Learned estimates of DFT results for materials that may not exist (not simulated directly):

According to ML-r²SCAN, Cs8Cr4UO18(NO3)2 (space group P-1, no. 2) has a shear modulus μ of 7.7 GPa. According to ML-r2SCAN+U, nickel aluminum hafnium oxide (Ni4Al2Hf9O25) (space group R3, no. 146) has a shear modulus μ of 93 GPa. At the ML-r2SCAN+U level, vanadium oxide (V5O9) (space group P-1, no. 2) shows a shear modulus μ of 94 GPa. At the ML-r²SCAN level, lithium gold fluoride (LiAuF6) (space group P2_1/c, no. 14) shows a shear modulus μ of 15.0 GPa. At the ML-r²SCAN level, Hf3FeB3 (space group C2/m) shows a shear modulus μ of 146 GPa. At the ML-r²SCAN level, LaGd(AsO4)2 (space group P-1) shows a shear modulus μ of 48.8 GPa. According to ML-r²SCAN, barium nickel fluoride (BaNiF4) (space group I4_1/amd, no. 141) has a shear modulus μ of 19.2 GPa. At the ML-r²SCAN level, intermetallic Pa5NiPb3 (space group I-42d, no. 122) shows a shear modulus μ of 36.4 GPa. According to ML-r2SCAN+U, Fe3NbV2(ScO4)6 (space group R3, no. 146) has a shear modulus μ of 67 GPa. At the ML-r²SCAN level, intermetallic Y2MgIr2 (space group Immm, no. 71) shows a shear modulus μ of 37.8 GPa. According to ML-r²SCAN, TlBaHfSbO6 (space group F-43m, no. 216) has a shear modulus μ of 107 GPa. According to ML-r²SCAN, Co14Ag8BSe13 (space group Cmcm, no. 63) has a shear modulus μ of 24.4 GPa. According to ML-r²SCAN, zirconium tungsten gallium carbide (Zr4W2Ga3C3) (space group C2/c, no. 15) has a shear modulus μ of 110 GPa. According to ML-r²SCAN, barium palladium silicide (BaPd3Si2) (space group P6/mmm, no. 191) has a shear modulus μ of 32.8 GPa. According to ML-r²SCAN, cesium scandium zirconium nitride (CsSc2Zr2N5) (space group R-3m, no. 166) has a shear modulus μ of 95 GPa. At the ML-r2SCAN+rVV10 level, CeTlCl4 (space group Pnnm) shows a shear modulus μ of 10.9 GPa.